ML-r²SCAN gives LaY3Mg3Si10 (P4/mbm) an ω_p of 3.1 eV.

ML-r²SCAN+rVV10 gives the (001) surface of RbGaH3 (P21/c) a specific surface energy of 0.2 J m⁻².

ML-HSE predicts that S on Hg's site in Mg3Hg9S8O4 (I-42m) (remark: further charges may be stable) has a (0/-) acceptor level above the valence band of 1.0 eV.

ML-r²SCAN+rVV10 gives monolayer HfS2 on Ru(0001) an ideal work of separation (unrelaxed) of 1.6 J m⁻².

an ML model of a learned potential predicts that Te₇₉Si₁₄Ge₇ glass has a density (d) of 5.0 g/cc.

ML-HSE06, on the structure from r²SCAN+rVV10 predicts that SnSb₂PbO₅ (P1̄, #2) has an ion-clamped dielectric constant from the HSE06 hybrid functional of 5.3.

ML-r²SCAN gives Ba₃₅H₂₆N₂₅C₁₄ glass (mass density 2.406 g cm⁻³) (remark: a learned potential made the glass) an ε_s of 15.

ML-r²SCAN+D3 gives Se₆₈Ga₂₇Si₅ glass (remark: a learned potential made the glass) a ΔE_f of -0.4 eV per atom.

ML-r²SCAN gives a largely disordered La₃Ru electrode on a-HfO₂ (remark: a learned potential made the glass; this method failed a lab check) an effective work function of 3.3 eV.

ML-r²SCAN+rVV10 gives In₂O₃-doped ZnO glass (6.4 mol% In₂O₃) (remark: a learned potential made the glass) a Young's modulus E of 92 GPa.

ML-r²SCAN+rVV10 gives Pb3SnTe4 (R-3m) (temperature: 300) a direction-averaged phonon thermal conductivity of the isotopically pure crystal at 300 K from the Boltzmann transport equation with r2SCAN of 1.0 W m-1 K-1.

ML-r²SCAN+rVV10 gives Ta₂O₅-Nb₂O₅-BaO glass (molar ratio 49.5:37.4:13.1) (remark: a learned potential made the glass) an energy of formation of -3.0 eV per atom.

ML-HSE predicts that Rb₃Lu₂Cl₉ (P31m, #157) has an estimated E_gap of 6.2 eV.

ML-r²SCAN with HSE06 band edges predicts that a film of calcium monosilicide on 6H-SiC(0001̄) (remark: this method failed a lab check) has a Φ_Bn of 2.2 eV.

ML-r²SCAN+rVV10 gives vanadium(110) on a ruthenium dioxide (110) substrate (remark: this method failed a lab check) an interfacial cleavage energy of 5.4 J m⁻².

ML-r²SCAN predicts that Tl₂V₃O₄F₆ (P1, #1) has an optical dielectric constant of 4.4.